Estimated by a model fitted to DFT

| compound | symmetry | system | theory | remark | result |
|---|---|---|---|---|---|
| diamond cubic Si | Fd-3m | Sb on Si's site next to interstitial Co | ML-predicted HSE06 | - | binding energy of the complex for (Sb(Si)-Co(i))^{0} from Sb(Si)^{+1} + Co(i)^{0} + e⁻ (> 0 is attractive) 0.06 eV |
| 4H-carborundum | P63mc | Cr(i)-F(i) complex | ML-predicted HSE06 | - | binding energy of the complex for (Cr(i)-F(i))^{0} from Cr(i)^{+1} + F(i)^{-1} (> 0 is attractive) 1.06 eV |
| zinc-blende SiGe | - | As(Ge)-Bi(Ge) complex, alloy with ordered site occupancy | surrogate HSE06 | - | binding energy of the complex for neutral defects (> 0 is attractive) 0.07 eV |
| hexagonal gallium mononitride | - | Hf(Ga)-Mg(Ga) complex | surrogate HSE06 | - | binding energy of the complex for neutral defects (> 0 is attractive) 3.61 eV |
| ZrSiO4 | I41/amd | Ca on Zr's site next to Fe on Zr's site | surrogate HSE06 | - | binding energy of the complex for (Ca(Zr)-Fe(Zr))^{0} from Ca(Zr)^{0} + Fe(Zr)^{0} (> 0 is attractive) 0.7 eV |
| cubic boron nitride | F-43m | C(N)-Zr(B) complex | ML-predicted HSE06 | shallow levels aren't counted | (0/+1) thermodynamic transition level below the conduction band edge 5.31 eV |
| monoclinic hafnium(IV) oxide | - | Hf(O)-Li(i) complex | ML-estimated HSE06 | shallow levels aren't counted | (0/+1) thermodynamic transition level above the valence band edge 4.53 eV |
| monoclinic gallium sesquioxide | C2/m | migration of the antimony interstitial, β-phase, charge state +1 | surrogate r2SCAN | - | migration barrier 0.47 eV |
| Sc2O3 | Ia-3 | vanadium migration by the interstitial mechanism, bixbyite, charge +5 | surrogate r2SCAN | - | migration barrier 1.99 eV |
| wurtzite beryllium monoxide | P63mc | Cu(Be)-F(O) complex | estimated HSE06 | - | binding energy of the complex for (Cu(Be)-F(O))^{-2} from Cu(Be)^{-1} + F(O)^{-1} (> 0 is attractive) 1.4 eV |
| La2O3 | P-3m1 | Se migration by the interstitial mechanism, hexagonal, charge +2 | ML-predicted r2SCAN | - | migration barrier 1.29 eV |
| beta-trisilicon tetranitride | - | B(Si)-Ta(Si) complex | ML-HSE06 | shallow levels aren't counted | (-2/-1) thermodynamic transition level above the valence band edge 5.08 eV |
| C | Fd-3m | La on C's site next to Y on C's site | ML-predicted HSE06 | - | binding energy of the complex for neutral defects (> 0 is attractive) 5.58 eV |
| wurtzite AlN | P63mc | As on N's site next to Be on Al's site | ML-predicted HSE06 | - | binding energy of the complex for neutral defects (> 0 is attractive) 1.89 eV |
| tetragonal strontium titanium trioxide | - | Ba(Sr)-C(Sr) complex | ML-estimated HSE06 | - | binding energy of the complex for (Ba(Sr)-C(Sr))^{+2} from Ba(Sr)^{0} + C(Sr)^{+2} (> 0 is attractive) 0.17 eV |
| gallium(III) antimonide-I | - | Re(Ga)-H(i) complex | ML-predicted HSE06 | - | binding energy of the complex for EF at midgap (> 0 is attractive) 0.71 eV |
| rutile tin(IV) oxide | - | In(Sn)-S(O) complex | ML-HSE06 | shallow levels aren't counted | (-1/+1) thermodynamic transition level above the valence band edge 1.77 eV |
| cubic calcium difluoride | Fm-3m | Ag(Ca)-Cd(Ca) complex | ML-predicted HSE06 | - | binding energy of the complex for neutral defects (> 0 is attractive) 0.3 eV |
| sapphire (aluminum(III) oxide) | - | S(O)-Zr(Al) complex | estimated HSE06 | shallow levels aren't counted | (+3/+5) thermodynamic transition level below the conduction band edge 7.91 eV |
| alpha-quartz germanium(IV) oxide | - | Ba(Ge)-Ni(i) complex | ML-predicted HSE06 | - | binding energy of the complex for (Ba(Ge)-Ni(i))^{-2} from Ba(Ge)^{-2} + Ni(i)^{0} (> 0 is attractive) 0.73 eV |
| monoclinic indium gallium zinc oxide | P2/m | Be(Zn)-V(In) complex, alloy with ordered site occupancy | estimated HSE06 | shallow levels aren't counted | (0/+1) thermodynamic transition level above the valence band edge 0.7 eV |
| wurtzite zinc monoxide | P63mc | C(O)-Mo(Zn) complex | surrogate HSE06 | shallow levels aren't counted | (+1/+2) thermodynamic transition level above the valence band edge 1.64 eV |
| HfZrO4 | Pc | Ge on Hf's site next to a vacancy of O, an ordered alloy | ML-predicted HSE06 | - | binding energy of the complex for (Ge(Hf)-V(O))^{-1} from Ge(Hf)^{-1} + V(O)^{0} (> 0 is attractive) 1.72 eV |
| ceria (ceric oxide) | - | Al(Ce)-Sc(Ce) complex | surrogate HSE06 | - | binding energy of the complex for EF at midgap (> 0 is attractive) 0.21 eV |
| bixbyite In2O3 | Ia-3 | Ca on In's site next to interstitial Cu | ML-estimated HSE06 | - | binding energy of the complex for (Ca(In)-Cu(i))^{+1} from Ca(In)^{-1} + Cu(i)^{+2} (> 0 is attractive) 1.23 eV |
| rhombohedral lanthanum aluminium oxide | R-3c | Cd(La)-Hf(La) complex | estimated HSE06 | - | binding energy of the complex for neutral defects (> 0 is attractive) 4.61 eV |
| hafnon (hafnium(IV) silicate) | - | Fe(Hf)-Sc(Si) complex | ML-HSE06 | - | binding energy of the complex for (Fe(Hf)-Sc(Si))^{-3} from Fe(Hf)^{-2} + Sc(Si)^{-1} (> 0 is attractive) -0.51 eV |
| monoclinic zirconium(IV) oxide | - | I(O)-Si(Zr) complex | surrogate HSE06 | - | binding energy of the complex for (I(O)-Si(Zr))^{+5} from I(O)^{+3} + Si(Zr)^{+1} + h⁺ (> 0 is attractive) 1.4 eV |
| sinoite (disilicon dinitride oxide) | - | S(N)-Cr(i) complex | surrogate HSE06 | shallow levels aren't counted | (-1/0) thermodynamic transition level above the valence band edge 4.77 eV |
| germanium-I | - | Co(i)-Cu(i) complex | ML-HSE06 | - | binding energy of the complex for neutral defects (> 0 is attractive) 0.07 eV |
| zinc-blende cadmium(II) telluride | - | B(Cd)-Be(i) complex | surrogate HSE06 | shallow levels aren't counted | (+1/+3) thermodynamic transition level above the valence band edge 0.89 eV |
| bixbyite yttrium sesquioxide | - | Cu(Y)-Mg(Y) complex | estimated HSE06 | shallow levels aren't counted | (-1/0) thermodynamic transition level above the valence band edge 1.33 eV |